ML estimates for materials that may not exist (not simulated directly).

Calculations on CsBi4SbH14C9O6 in P1 with ML-r²SCAN+SOC yield a conduction spin splitting of 94 meV.

Calculations on K4P2O7 in P63/mmc (at 300 K) with ML-DFT (r2SCAN) yield a median free path (heat carriers) of 4 nm.

Calculations on amorphous GePTeSe (atomic ratio Ge:P:Te:Se = 45:15:33:7) with ML-r²SCAN+rVV10 (remark: a learned potential made the glass) yield a mean coordination of 3.

Calculations on Y3Ti7Si10PdRh14 in R3m with ML-DFT (r2SCAN) yield an interband ε2 (3 eV) of 19.